Learned estimates of DFT results for known or invented materials:

Calculations on P63/mmc MoS2(0001) on Pnma SnS(100) with ML-r2SCAN+rVV10 with HSE06 band edges yield a valence-band offset (MoS2 minus SnS) of -0.79 eV.